Approximate values: calculated results with some random noise added.

In the case of vacancy-assisted diffusion of substitutional gallium on nickel sites in fluorite-type nickel disilicide (remark: In r2SCAN the search met a form with two or more host atoms on other elements' sites, 3.3 eV under the path's top; The r2SCAN search in 96 sites also met a path whose top is at only about 3.0 eV), the migration barrier for 3D diffusion from approximate r²SCAN is about 3.9 eV.
Question: For hafnium hopping between interstitial positions in InP (indium phosphide) (2+ charge state), what is the migration barrier for 3D diffusion in approximate HSE06? Answer: 1.6 eV.
What does approximate r²SCAN give for the migration barrier for 3D diffusion of gallium hopping between interstitial positions in Ge (germanium) (1+ charge state)? 0.91 eV.
Estimated migration barrier height along [1 0 1] for manganese hopping between interstitial positions in monoclinic zirconium dioxide (2+ charge state, unpaired electrons: 3) (remark: If the spin changes on the way, to 5 unpaired electrons, the barrier in r2SCAN could be as low as 2.84 eV; If the spin changes on the way, to 5 unpaired electrons, the barrier in HSE06 could be as low as 2.46 eV) (approximate HSE06): about 3.02 eV.
Method: approximate r²SCAN; property: 2D migration barrier in the (0 0 1) plane; structure: silver hopping between interstitial positions in bulk 2H-molybdenum disulphide (1+ charge state); value: 0.14 eV.
Using approximate r²SCAN, we find that the migration barrier for 3D diffusion for vacancy-assisted diffusion of substitutional titanium on nickel sites in Ni (nickel) is 1.70 eV.
System: Ca migration by the interstitial mechanism in GaSb (F-43m, zinc-blende, charge +2); functional: approximate r²SCAN; migration barrier for 3D diffusion: about 1.86 eV.
The approximate r²SCAN result for the migration barrier for 3D diffusion of hydrogen hopping between interstitial positions in tetragonal STO (1+ charge state) is about 0.19 eV.
With the approximate r²SCAN functional, the migration barrier height along [1 0 0] for Cr migration by the interstitial mechanism in HfZrO4 (Pc, ordered ferroelectric, charge 0, unpaired electrons: 2) (remark: If the spin changes on the way, to 4 unpaired electrons, the barrier in r2SCAN could be as low as 1.94 eV; If the spin changes on the way, to 4 unpaired electrons, the barrier in HSE06 could be as low as 1.79 eV) works out to about 2.6 eV.
Approximate r²SCAN predicts the migration barrier height along [0 0 1] for Y migration by the vacancy mechanism in ZrO2 (P21/c, monoclinic, on Zr's site, paired with a vacancy of Zr, charge -5) (remark: The guest and the vacancy have formal charges of one sign, so they may repel, and be kept together only by the definition) to be 1.8 eV.
